Neural-network predictions for possibly hypothetical materials.

Ta3Mn2Ge2I6O11 (P-1)
functional: ML-HSE06 hybrid DFT
electronic permittivity: 4.6